Q: What does ML-r2SCAN with HSE06 band edges give for Si on Ge's site in SrMgGe in Pnma (remark: further charges may be stable)?
A: The transition level above valence band (+1/0) is 0.0 eV.

Task: estimate the ML-r2SCAN+rVV10 result for Ag3TaTe3Se in No. 31 (for T = 300 K).
Answer: isotopically pure lattice thermal conductivity 0.6 W/(m K)